Machine-learning estimates, not calculations

When P-3m1 Sb2Te(0001) on Im-3m W(110) is calculated with estimated r2SCAN+rVV10, the interfacial work of separation is 2.04 J/m2.

We ran estimated r2SCAN+rVV10 on P63/mmc Cr2AlC(10-10) on P6/mmm LaGa2(10-12) and found that its interfacial work of separation is 2 J/m2.

We ran estimated r2SCAN+rVV10 on TiN(100)/LaSe(100) and found that its interfacial work of separation is 1.08 J/m2.

We ran estimated r2SCAN+rVV10 on Au(111)/Ba$_2$HfS$_4$(001) (remark: this method failed a lab check: work of separation) and found that its interfacial work of separation is 0.8 J/m2.